Output of a DFT surrogate for materials that may not exist (not first-principles results)

compound, symmetry, method, remark, result
NiGa6Au5, Immm, ML-r²SCAN, -, resistivity times mean free path along worst axis 13 ×10⁻¹⁶ Ω m²
titanium tin oxide (TiSnO₄), Cmmm, ML-r²SCAN, -, mean longitudinal polar phonon 77 meV
francium sodium beryllium hydride (Fr₃NaBe₂H₈), P3̄m1, ML-r2SCAN shifted to the HSE06 gap, -, birefringence at long wavelengths 0.008
sodium actinium niobium nitride (NaAcNbN₃), C2/c, ML-r²SCAN, -, predicted least direct gap with spin-orbit coupling 1.8 eV
SrScAgTe₂Se, Cmcm, ML-r2SCAN+rVV10 shifted to the HSE06 gap, -, refractive index at long wavelengths 2.9
barium titanium nitride (Ba₃Ti₂N₇), P4₂/mnm, ML-r²SCAN, -, unscreened plasma energy of free electrons 1.7 eV
AlInBiSb₂SeO₃, Pmma, ML-r2SCAN+rVV10, -, cohesive energy 4.3 eV/atom
LaMg₂BrPd₄, R3̄m, ML-r²SCAN, -, interband ε2 (3 eV) 9
BaHgB₉O₁₅, R3c, ML-r2SCAN shifted to the HSE06 gap, -, Abbe number 16
ordered SnS₀.₂₅Se₀.₇₅, Pm, ML-r2SCAN+rVV10, -, formation energy with spin-orbit coupling -0.5 eV/atom
ZnSiO₃, P1̄, ML-r2SCAN shifted to the HSE06 gap, -, birefringence at 589 nm 0.03
Sb (0001)/IrO₂ (101), -, ML-r2SCAN+rVV10, this method failed a lab check, contact angle 0 degrees
Hf₃Ta₃Nb₇VNi, P1, ML-r²SCAN, -, unscreened plasma energy of free electrons 3.7 eV
Zr₅SSb₃, P6₃/mcm, ML-r²SCAN, -, rms Fermi velocity 3.1 ×10⁵ m/s
Li3TlTiSe4, P1, ML-r2SCAN+rVV10, -, minimum lattice thermal conductivity 0.39 W/(m K)
Mn₂CrTeAu₂O₁₂, P1̄, ML-r2SCAN+U, -, vibrational free energy (298 K) 46 meV/atom
Na2CoO2, P-421c, ML-r2SCAN+U, -, vibrational free energy (298 K) 14 meV/atom
PtRhPd₆ intermetallic, P4/mmm, ML-r²SCAN, -, unscreened plasma energy of free electrons 6.0 eV
Co₃ZnPd₂ intermetallic, P4mm, ML-r²SCAN, -, lead of parallel spins over the best other order 10 meV per magnetic atom
Ba₂RhAg intermetallic, P2₁/m, ML-r²SCAN, -, resistivity times mean free path along best axis 62 ×10⁻¹⁶ Ω m²
Zr21Ti2Zn4Cu13, C2/m, ML-r²SCAN, -, absorption of a small sphere in water (400 to 700 nm) 16 μm²/μm³
ZnGeV₂O₈, P3̄, ML-r2SCAN shifted to the HSE06 gap, -, onset of direct absorption at 1 per μm 4.7 eV
silver titanium sulfide (AgTi₂S₄), Fd3̄m, ML-r²SCAN, -, reflectance (450 nm) 30 %
PrRhAl intermetallic, Pnma, ML-r²SCAN, -, Poisson ratio 0.35